Properties predicted by machine learning for real and hypothetical materials (not calculations).

When the HfGe$_{2}$(021) (Cmcm)/Cu$_{2}$CdGeSe$_{4}$(001) (I$\bar{4}$2m) contact is calculated with ML-r2SCAN+rVV10 with HSE06 band edges (remark: this method failed a lab check), the barrier height Φ$_{Bp}$ is 0.62 eV.